Estimates for ideal, clean interfaces

Task: estimate the ML-estimated r2SCAN+rVV10 result for a film of tetragonal MnIr(112) on cubic K(110).
Answer: W_sep 1.4 J/m²

Q: What does ML-estimated r2SCAN+rVV10 give for a film of orthorhombic ScGe2(010) on monoclinic NbTe2(10-1)?
A: The W_sep is 1.2 J/m².

Task: estimate the ML-estimated r2SCAN+rVV10 result for I4/mcm Ta2Ni(110) on R-3c Fe2O3(0001) (remark: this method failed a lab check: work of separation).
Answer: W_sep 4.5 J/m²

Task: estimate the ML-estimated r2SCAN+rVV10 result for a film of cubic LaRu2(100) on orthorhombic NiB(110).
Answer: W_sep 4 J/m²

Task: estimate the ML-estimated r2SCAN+rVV10 result for F-43m LiZnN(110) on P-3m1 MgBr2(0001).
Answer: W_sep 0.3 J/m²

Q: What does ML-estimated r2SCAN+rVV10 give for Fm-3m Al(100) on Fdd2 Ba3P4(100) (remark: this method failed a lab check: work of separation)?
A: The W_sep is 1.2 J/m².

Task: estimate the ML-estimated r2SCAN+rVV10 result for a film of cubic LaRu2(110) on tetragonal CoPt(101).
Answer: W_sep 3.7 J/m²

Task: estimate the ML-estimated r2SCAN+rVV10 result for a film of orthorhombic FeSe2(001) on orthorhombic TlF3(010).
Answer: W_sep 1.5 J/m²

Task: estimate the ML-estimated r2SCAN+rVV10 result for a film of hexagonal K3As(0001) on orthorhombic ScAlN2(100) [wurtzite (11-20)].
Answer: W_sep 0.8 J/m²

Task: estimate the ML-estimated r2SCAN+rVV10 result for a film of hexagonal Ti2AlC(0001) on cubic Mg2Sn(111) (remark: this method failed a lab check: work of separation).
Answer: W_sep 2.2 J/m²

Q: What does ML-estimated r2SCAN+rVV10 give for R3c Ag3AsS3(11-20) on P42/mnm GeO2(110)?
A: The W_sep is 0.7 J/m².

Task: estimate the ML-estimated r2SCAN+rVV10 result for a film of cubic TiN(100) on tetragonal V8N(100).
Answer: W_sep 3.6 J/m²

Task: estimate the ML-estimated r2SCAN+rVV10 result for a film of cubic ScAl3(110) on orthorhombic YGe3(021).
Answer: W_sep 2.2 J/m²

Q: What does ML-estimated r2SCAN+rVV10 give for a film of cubic PtAl(111) on cubic Ge(111) (remark: this method failed a lab check: work of separation)?
A: The W_sep is 2.8 J/m².

Task: estimate the ML-estimated r2SCAN+rVV10 result for Fm-3m CaF2(111) on I41/a CaMoO4(112).
Answer: W_sep 0.7 J/m²

Q: What does ML-estimated r2SCAN+rVV10 give for I4/mcm Hf2Si(211) on P63/mmc Ru(10-11)?
A: The W_sep is 5.3 J/m².

Q: What does ML-estimated r2SCAN+rVV10 give for a film of Ba(110) on AlF3(01−12) (rhombohedral trifluoride type) (remark: this method failed a lab check: a work of adhesion's change between two substrates)?
A: The W_sep is 0.9 J/m².

Q: What does ML-estimated r2SCAN+rVV10 give for a film of cubic TbMg(110) on hexagonal Be(0001)?
A: The W_sep is 2.2 J/m².

Task: estimate the ML-estimated r2SCAN+rVV10 result for Fm-3m Au(111) on P-3m1 PtTe2(0001).
Answer: W_sep 1.1 J/m²

Q: What does ML-estimated r2SCAN+rVV10 give for Ibam SiSe2(110) on I4/m Ga2Te5(121)?
A: The W_sep is 0.2 J/m².

Q: What does ML-estimated r2SCAN+rVV10 give for a film of tetragonal WSi2(001) on hexagonal AlB2(10-11)?
A: The W_sep is 2.5 J/m².

Q: What does ML-estimated r2SCAN+rVV10 give for P4/mmm FePt(001) on R-3m Bi3Se4(0001)?
A: The W_sep is 2.6 J/m².

Task: estimate the ML-estimated r2SCAN+rVV10 result for Pbcn Mo2C(101) on P4/mcc TaTe4(110).
Answer: W_sep 2.1 J/m²

Task: estimate the ML-estimated r2SCAN+rVV10 result for a film of cubic Rh(110) on rhombohedral NaTmS2(10-14) (remark: this method failed a lab check: work of separation).
Answer: W_sep 2.1 J/m²